Task: estimate the ML-r2SCAN+rVV10 with HSE06 band edges result for the 1L BiOBr/graphite interface (remark: this method failed a lab check).
Answer: electron barrier -0.17 eV

Q: What does ML-r2SCAN give for the Hf-Mg compound HfMg$_3$ in Fm$\bar{3}$m?
A: The energy of formation is 0.09 eV per atom.

Q: What does ML-r2SCAN give for the IrGa/CdTe(001) interface?
A: The interface energy is 0.74 J/m².

Task: estimate the ML model of the study of adsorption in HSE06 (starting from r2SCAN's structures) result for a (110) slab of Y-Mg-Pt compound YMg$_4$Pt in Pmma.
Answer: adsorption energy of H by HSE06 -0.73 eV

Task: estimate the ML-r2SCAN+rVV10 with HSE06 band edges result for Imma BaAg2(011) on P41212 SiO2(001) (remark: this method failed a lab check).
Answer: electron barrier 2.27 eV

Task: estimate the ML-r2SCAN with HSE06 band edges result for Sr$_\text{Bi}$ in Sr$_2$Bi$_2$O$_2$S$_3$ in C2/m (at the allowed chemical potentials that minimize its formation energy) (remark: further charges may be stable).
Answer: formation energy with Fermi level in mid gap 0.08 eV

Task: estimate the ML-r2SCAN+rVV10 result for monoclinic C₁₀H₁₁CoNO₈ in P2₁.
Answer: estimated band gap 1.61 eV

Q: What does ML-r2SCAN give for a PbOs$_3$ electrode on Al$_2$O$_3$ (remark: a learned potential made the glass; this method failed a lab check)?
A: The effective work function is 4.35 eV.

Q: What does ML-r2SCAN and r2SCAN+rVV10 give for LiTcO$_4$·3H$_2$O in P6$_3$mc?
A: The static permittivity is 5.49.

Task: estimate the ML-HSE06 result for NiTi$_3$S$_6$ (nickel titanium sulfide) in P321.
Answer: estimated band gap 0.05 eV

Task: estimate the ML-r2SCAN+rVV10 result for cubic ZrIr$_3$(100) on top of orthorhombic Sr$_3$P$_4$(100), fit 3 (remark: this method failed a lab check).
Answer: work of separation 3.30 J/m²

Task: estimate the ML-r2SCAN result for the (310) surface of Al8Ru in I4/mmm.
Answer: work function 4.20 eV

Task: estimate the ML-DD-r2SCANH result for gallium phosphate in P222$_1$.
Answer: estimated band gap 9.27 eV

Task: estimate the ML-vdW-DF3-opt2 result for AgNiSb2Te2S2 in Cmc21.
Answer: energy of formation -0.15 eV per atom

Task: estimate the ML-r2SCAN+rVV10 result for BaAl$_4$SnBi$_2$S$_{12}$ in C2/m.
Answer: energy of formation -1.08 eV per atom

Q: What does ML-r2SCAN give for the Al-Mn-Ga compound AlMn$_2$Ga$_4$ in I4/mmm?
A: The energy of formation is -0.13 eV per atom.

Q: What does ML-r2SCAN+rVV10 give for MgV6Te6 in C2/m?
A: The plasma frequency is 0.76 eV.

Task: estimate the ML-r2SCAN+rVV10 with HSE06 band edges result for I4122 CdAs2(110) on P4/nmm ThOS(001).
Answer: valence offset (film less substrate) 1.75 eV

Task: estimate the ML-r2SCAN result for the (0001) surface of P2Te2O9 in R-3c.
Answer: ionization potential 6.17 eV

Task: estimate the ML-r2SCAN+rVV10 result for melt-quenched amorphous Hf0.5B0.29Y0.21OxNy (N/(N+O) = 0.16) (remark: a learned potential made the glass).
Answer: formation energy -3.14 eV/atom

Q: What does an ML model of the study of a defect (r2SCAN+rVV10, against HSE06's band edges) give for H$_\text{i}$ in gallium monoxide in R3m (remark: further charges may be stable)?
A: The defect's formation energy in mid-gap, under the growth that favours it is 1.46 eV.

Task: estimate the ML-DD-RSH-CAM result for N on Ga's site in GaAlN2 in I-42d (remark: further charges may be stable).
Answer: transition level above valence band (+1/0) 2.58 eV

Q: What does ML-r2SCAN+rVV10 give for C12H8FeP4O2 in C2/c?
A: The hole mass is 15.6 m_e.

Q: What does ML-r2SCAN+rVV10 give for CuZn(110) on top of corundum-type In$_2$O$_3$(0001) (remark: this method failed a lab check)?
A: The work of separation is 1.35 J/m².

Q: What does ML-r2SCAN+rVV10 give for YScFe$_6$CuTe$_6$Se$_3$ in P$\bar{1}$ (T = 300 K)?
A: The isotopically pure lattice thermal conductivity is 0.98 W/(m K).

Task: estimate the ML-r2SCAN+U and HSE06 result for MnFeSn2O6 in P1.
Answer: electronic permittivity 4.31

Task: estimate the ML-r2SCAN result for Al$_3$GaFeCoAg$_{10}$ in I$\bar{4}$m2.
Answer: plasma frequency 4.53 eV

Q: What does ML-DD-RSH-CAM give for Na$_\text{i}$ in Na$_2$SbO(OH)$_5$ in P$\bar{1}$ (remark: further charges may be stable)?
A: The transition level above valence band (0/-1) is 7.25 eV.

Q: What does ML-r2SCAN+rVV10 give for amorphous Ge65Ta28Ti7 oxide (remark: a learned potential made the glass)?
A: The Young's modulus is 62 GPa.

Q: What does ML-r2SCAN give for LaAg$_3$V$_4$O$_{12}$ (lanthanum silver vanadium oxide) in Im$\bar{3}$?
A: The shear modulus is 102 GPa.

Task: estimate the ML-r2SCAN result for a-Co$_{0.33}$Ni$_{0.26}$B$_{0.25}$P$_{0.16}$ (remark: a learned potential made the glass; the modulus is about 15% above a fully relaxed glass's).
Answer: Young's modulus 171 GPa

Task: estimate the ML-r2SCAN result for chromium antimonide in F$\bar{4}$3m.
Answer: plasma frequency 3.61 eV